1. amorphous Ti77Al23 oxynitride with 25% N: ML-r2SCAN meta-GGA (remark: a learned potential made the glass) static dielectric constant 27
2. amorphous Ge41Sb3Te27Se29: ML-r2SCAN meta-GGA (remark: a learned potential made the glass) static dielectric constant 23
3. amorphous 39.3Ta2O5-25Bi2O3-14.3Li2O-21.4GeO2 (mol%): ML-r2SCAN meta-GGA (remark: a learned potential made the glass) static dielectric constant 20
4. amorphous Ga42Sn30In20Zn8 oxide: ML-r2SCAN meta-GGA (remark: a learned potential made the glass) static dielectric constant 14
5. amorphous Zr0.51Hf0.33Mg0.16O1.503N0.225: ML-r2SCAN meta-GGA (remark: a learned potential made the glass) static dielectric constant 22
6. amorphous Zr90Ni10 oxynitride with 28% N: ML-r2SCAN meta-GGA (remark: a learned potential made the glass) static dielectric constant 27
7. amorphous Ta41Cu15C28H16 (2.690 g/cm3): ML-r2SCAN meta-GGA (remark: a learned potential made the glass) static dielectric constant 16
8. amorphous Ba26P64S10: ML-r2SCAN meta-GGA (remark: a learned potential made the glass) static dielectric constant 15
9. amorphous 39.9B2O3-60.1GeO2 (mol%): ML-r2SCAN meta-GGA (remark: a learned potential made the glass) static dielectric constant 4.4
10. amorphous Ge28Sn3Se69: ML-r2SCAN meta-GGA (remark: a learned potential made the glass) static dielectric constant 8
11. amorphous Al0.76Si0.24O0.95N0.447: ML-r2SCAN meta-GGA (remark: a learned potential made the glass) static dielectric constant 9
12. amorphous Ge54Te15Se31: ML-r2SCAN meta-GGA (remark: a learned potential made the glass) static dielectric constant 25
13. amorphous Te66P17Ta12Sr5 oxide: ML-r2SCAN meta-GGA (remark: a learned potential made the glass) static dielectric constant 19
14. amorphous 24.2In2O3-38.5SnO2-37.3CaO (mol%): ML-r2SCAN meta-GGA (remark: a learned potential made the glass) static dielectric constant 15
15. amorphous 45.2SnO2-16.1Ga2O3-12.9In2O3-25.8ZnO (mol%): ML-r2SCAN meta-GGA (remark: a learned potential made the glass) static dielectric constant 14
16. amorphous Ga42Si4Te54: ML-r2SCAN meta-GGA (remark: a learned potential made the glass) static dielectric constant 15
17. amorphous 52.7Li2O-26HfO2-21.4SrO (mol%): ML-r2SCAN meta-GGA (remark: a learned potential made the glass) static dielectric constant 12
18. amorphous As29Ga6Te65: ML-r2SCAN meta-GGA (remark: a learned potential made the glass) static dielectric constant 27
19. amorphous Ni55Sr34Ca11 oxynitride with 12% N: ML-r2SCAN meta-GGA (remark: a learned potential made the glass) static dielectric constant 13
20. amorphous 66.7ZnO-11.1In2O3-22.2WO3 (mol%): ML-r2SCAN meta-GGA (remark: a learned potential made the glass) static dielectric constant 15
21. amorphous Pb52Hf48 oxide: ML-r2SCAN meta-GGA (remark: a learned potential made the glass) static dielectric constant 21
22. amorphous Hf68Al32 oxynitride with 38% N: ML-r2SCAN meta-GGA (remark: a learned potential made the glass) static dielectric constant 19
23. amorphous 52.8SiO2-34.8BaO-12.4Al2O3 (mol%): ML-r2SCAN meta-GGA (remark: a learned potential made the glass) static dielectric constant 9
24. amorphous Ga69In22Sn9 oxide: ML-r2SCAN meta-GGA (remark: a learned potential made the glass) static dielectric constant 13
25. amorphous 84Al2O3·16La2O3: ML-r2SCAN meta-GGA (remark: a learned potential made the glass) static dielectric constant 11
26. amorphous Mo52Al32Si16 oxide: ML-r2SCAN meta-GGA (remark: a learned potential made the glass) static dielectric constant 8
27. amorphous Al0.52Ta0.24Si0.14La0.1O1.081N0.486: ML-r2SCAN meta-GGA (remark: a learned potential made the glass) static dielectric constant 14
28. amorphous 56.2Al2O3-34.4SrO-9.4ZrO2 (mol%): ML-r2SCAN meta-GGA (remark: a learned potential made the glass) static dielectric constant 10
29. amorphous 50HfO2-33.7SiO2-16.3Ta2O5 (mol%): ML-r2SCAN meta-GGA (remark: a learned potential made the glass) static dielectric constant 12
30. amorphous 57.3HfO2-27.4La2O3-15.3TiO2 (mol%): ML-r2SCAN meta-GGA (remark: a learned potential made the glass) static dielectric constant 22
31. amorphous 52.7In2O3-39.7ZnO-7.6WO3 (mol%): ML-r2SCAN meta-GGA (remark: a learned potential made the glass) static dielectric constant 17
32. amorphous La57Nb24Ti19 oxide: ML-r2SCAN meta-GGA (remark: a learned potential made the glass) static dielectric constant 24